Machine-learning estimates, not calculations

Compound & Functional & Remark & Result \\
\hline
hexagonal AlN (0001)A with an α-Tl (0001) overlayer & ML-predicted r2SCAN+rVV10 & this method failed a lab check: work of separation & separation work 1.49 J m-2 \\
cubic MgPd (110) with a CsCl-type TiRe (111) overlayer & ML-predicted r2SCAN+rVV10 & - & separation work 3.09 J m-2 \\
tetragonal Mo2N (100) with a cubic FeCo (110) overlayer & ML-predicted r2SCAN+rVV10 & - & separation work 3.87 J m-2 \\
monoclinic Ba2TiO4 (10-1) with a B2 ThTe (110) overlayer & ML-predicted r2SCAN+rVV10 & this method failed a lab check: work of separation & separation work 1.33 J m-2 \\
cubic InAs (110) with a Fe2P-type Pd2Si (11-21) overlayer & ML-predicted r2SCAN+rVV10 & this method failed a lab check: work of separation & separation work 1.32 J m-2 \\
monoclinic TiS3 (001) with a trigonal Pr2O2S (0001) overlayer & ML-predicted r2SCAN+rVV10 & - & separation work 0.52 J m-2 \\
rhombohedral LiRhO2 (10-14) with a TaN (10-10) (P-6m2) overlayer & ML-predicted r2SCAN+rVV10 & this method failed a lab check: work of separation & separation work 3.07 J m-2 \\
I4/mcm W5Si3(100) on Fddd TiSi2(111) & ML-predicted r2SCAN+rVV10 & - & separation work 3.02 J m-2 \\
Na (110) bonded to LaGaO3 (120) & ML-predicted r2SCAN+rVV10 & this method failed a lab check: a work of adhesion's change between two substrates & ideal work of separation (W_sep) 0.92 J m-2 \\
tetragonal TaO2 (100) with a cubic CoAl (110) overlayer & ML-predicted r2SCAN+rVV10 & - & separation work 1.71 J m-2 \\
TiSi2 (010) (Fddd) with an orthorhombic CuTe (001) overlayer & ML-predicted r2SCAN+rVV10 & - & separation work 0.71 J m-2 \\
P42/mnm TiO2(100) on Fm-3m KH(110) & ML-predicted r2SCAN+rVV10 & - & separation work 0.48 J m-2 \\
body-centered cubic Li (100) with a cubic TiRu (110) overlayer & ML-predicted r2SCAN+rVV10 & - & separation work 2.17 J m-2 \\
cubic CsPbBr3 (110) with an orthorhombic Mo2C (010) overlayer & ML-predicted r2SCAN+rVV10 & this method failed a lab check: work of separation & separation work 1.22 J m-2 \\
Pm-3m TmAu(110) on P63/mmc NiAs(10-10) & ML-predicted r2SCAN+rVV10 & - & separation work 2.62 J m-2 \\
rhombohedral RbTbSe2 (10-14) with a hexagonal VP (10-10) overlayer & ML-predicted r2SCAN+rVV10 & this method failed a lab check: work of separation & separation work 0.44 J m-2 \\
Pm-3m FeNi3(100) on Cmcm MgTi2O5(110) & ML-predicted r2SCAN+rVV10 & this method failed a lab check: work of separation & separation work 1.7 J m-2 \\
rhombohedral HgIn (01-12) with an orthorhombic SrSn (001) overlayer & ML-predicted r2SCAN+rVV10 & - & separation work 1.18 J m-2 \\
hexagonal BN (0001) with a monoclinic In2Ge2O7 (010) overlayer & ML-predicted r2SCAN+rVV10 & - & separation work 0.43 J m-2 \\
cubic Ge (111) with a hexagonal NbAu2 (11-20) overlayer & ML-predicted r2SCAN+rVV10 & this method failed a lab check: work of separation & separation work 2.52 J m-2 \\
trigonal La2O2S (01-11) with a cubic SrTiO3 (100) overlayer & ML-predicted r2SCAN+rVV10 & - & separation work 1.51 J m-2 \\
I-42d CuInSe2(101) on P63/mmc WSe2(0001) & ML-predicted r2SCAN+rVV10 & - & separation work 0.23 J m-2 \\
orthorhombic Y4C5 (010) with a face-centered cubic Pt (111) overlayer & ML-predicted r2SCAN+rVV10 & - & separation work 4.09 J m-2 \\
chalcopyrite MgGeP2 (001) with a cubic VH2 (110) overlayer & ML-predicted r2SCAN+rVV10 & this method failed a lab check: work of separation & separation work 1.73 J m-2 \\